Surrogate-model predictions

Task: estimate the estimated HSE06 result for a nearest-neighbor pair of Sr replacing a Be atom and Li in place of one Be atom in wurtzite BeO (remark: shallow levels aren't counted).
Answer: E(+2/+1) − E_VBM 0.05 eV

Task: estimate the ML-predicted HSE06 result for interstitial Mn diffusion in MgO [Fm-3m] (rock-salt, charge +3).
Answer: migration enthalpy 0.96 eV

Task: estimate the ML-estimated HSE06 result for Al on C's site next to Sn on Si's site in 4H-SiC.
Answer: binding energy in the neutral charge state 0.13 eV

Task: estimate the estimated HSE06 result for the V_Ge-K_i complex in quartz-type GeO2 (remark: shallow levels aren't counted).
Answer: 0/-1 thermodynamic level below the CBM 2.61 eV

Q: What does estimated HSE06 give for a nearest-neighbor pair of a Sc_In substitution and antimony in place of one indium atom in InGaZnO4 [P2/m] (an ordered alloy)?
A: The binding energy for Sb_In(+2) + Sc_In(0) → Sb_In–Sc_In(+2) is 0.08 eV.

Task: estimate the surrogate HSE06 result for the 1NN complex of an extra O atom between lattice sites with interstitial Li in SiGe, ordered as zinc blende (the real alloy is random).
Answer: binding energy (positive if they attract) (Li_i(+1) + O_i(0) → Li_i–O_i(+1)) 0.35 eV

Q: What does ML-HSE06 give for Fe substituting for Si paired with a Hf atom occupying a Si site in β-Si3N4 (remark: shallow levels aren't counted)?
A: The thermodynamic 0/-1 level above the valence band is 1.26 eV.

Task: estimate the estimated HSE06 result for Fe at a site normally held by In and S on the O sublattice on neighbouring sites in c-In2O3.
Answer: binding energy, neutral complex from neutral partners 0.37 eV

Q: What does estimated HSE06 give for mobile interstitial Pt with charge +2 in cuprite Cu2O?
A: The migration barrier is 1.03 eV.

Q: What does ML-estimated HSE06 give for the nearest-neighbour configuration of the Sr-on-Hf substitution and the Cu-on-Hf substitution in polar orthorhombic HfO2?
A: The binding energy of the pair in charge state -4 is -0.09 eV.

Q: What does ML-r2SCAN give for P_O + V_O complex [+1] in rutile TiO2?
A: The migration barrier is 1.78 eV.

Task: estimate the surrogate HSE06 result for a nearest-neighbor pair of a vacancy on the As site and B on the Al site in zinc-blende AlAs [F-43m].
Answer: binding energy (Fermi level at mid-gap) 0.31 eV

Q: What does ML-estimated HSE06 give for a complex of Sn on the Al site and Zn substituting for Al in α-Al2O3?
A: The binding energy when E_F lies at the conduction band's bottom is -0.3 eV.

Q: What does surrogate r2SCAN give for Se substituting O and migrating via a O vacancy [+2] in hafnon, HfSiO4?
A: The energy barrier for diffusion (excluding formation) is 2.95 eV.

Task: estimate the ML-predicted HSE06 result for the Ti_Zn substitutional defect and substitutional Mo on the Zn site side by side in wurtzite ZnO.
Answer: E_B (neutral) 0.02 eV

Q: What does ML-estimated HSE06 give for a complex of the Ga vacancy and the N-on-As substitution at nearest-neighbour separation in CuAu-I ordered InGaAs2 (an ordered alloy)?
A: The binding energy with the Fermi level at mid-gap is 0.39 eV.

Q: What does ML-predicted HSE06 give for interstitial nickel beside interstitial chromium in beta-Ga2O3 [C2/m]?
A: The energy released by the reaction Cr_i(0) + Ni_i(0) → Cr_i–Ni_i(0) is 0.47 eV.

Q: What does ML-predicted HSE06 give for Mo replacing a Si atom beside Ag in place of one Si atom in diamond cubic Si [Fd-3m]?
A: The binding energy (positive if they attract) (Ag_Si(-1) + Mo_Si(0) → Ag_Si–Mo_Si(-1)) is 1.8 eV.

Task: estimate the ML-predicted r2SCAN result for Si on interstitial sites in charge state +4 in MoS2 [P63/mmc] (bulk 2H).
Answer: energy barrier for diffusion (excluding formation) 1.64 eV

Q: What does ML-r2SCAN give for interstitial C atoms in the -1 charge state in GaAs [F-43m] (zinc-blende)?
A: The migration energy is 0.85 eV.

Q: What does estimated HSE06 give for a Cl_i interstitial paired with a H interstitial in α-GaN?
A: The Fermi-level-dependent binding energy at the valence band's top is 0.06 eV.

Q: What does ML-estimated HSE06 give for Mg on Zr's site next to Nb on Zr's site in monoclinic ZrO2?
A: The binding energy of the neutral pair is 2.46 eV.

Task: estimate the ML-estimated HSE06 result for a Be atom occupying a W site next to Te in place of one S atom in 2H-WS2 (remark: shallow levels aren't counted).
Answer: thermodynamic charge transition level (-1/-2) from the valence band 0.85 eV

Task: estimate the ML-HSE06 result for an extra Li atom between lattice sites paired with Na substituting for Ca at nearest-neighbour distance in fluorite CaF2.
Answer: binding energy in the neutral charge state 8.69 eV

Task: estimate the ML-estimated HSE06 result for Be on La's site next to interstitial Na in hexagonal La2O3.
Answer: pair binding energy (Be_La(+1) + Na_i(+1) → Be_La–Na_i(+2)) 0.63 eV

Task: estimate the ML-HSE06 result for S on N's site next to Zn on Si's site in Si2N2O [Cmc21].
Answer: equilibrium binding energy at the conduction band's bottom -0.43 eV

Task: estimate the ML-HSE06 result for Na on Y's site next to Na on Y's site in bixbyite Y2O3.
Answer: binding energy of the pair in charge state -1 1.1 eV

Task: estimate the surrogate HSE06 result for Sc on O's site next to Te on O's site in bixbyite Sc2O3 (remark: shallow levels aren't counted).
Answer: position of the +5/+3 level above the VBM 2.28 eV

Task: estimate the ML-HSE06 result for the Sr_La-Zn_Al pair in rhombohedral LaAlO3 [R-3c].
Answer: binding energy at E_F = the valence band's top 0.15 eV

Q: What does ML-HSE06 give for the Mg_Si-Cu_i complex in α-quartz SiO2?
A: The neutral complex dissociation energy is 7.02 eV.

Task: estimate the estimated HSE06 result for substitutional titanium on the zinc sublattice paired with interstitial sodium in zinc-blende ZnSe [F-43m].
Answer: neutral-state association energy 0.19 eV

Task: estimate the surrogate r2SCAN result for Te migration by the interstitial mechanism in GaP [F-43m] (zinc-blende, charge 0).
Answer: hopping barrier for long-range diffusion 0.97 eV